Within ML-r2SCAN+rVV10 with HSE06 band edges, a selenium antisite on the tellurium site (SeTe) in ordered GeTe0.5Se0.5 in R3m, rhombohedral (in the growth that favours it most) (remark: further charges may be stable) is found to have a defect formation energy at mid-gap of 0.0 eV.
Hf4Zr2In3N3 in C2/c, monoclinic was studied in ML-DFT-r2SCAN, where its K0 equals 148 GPa.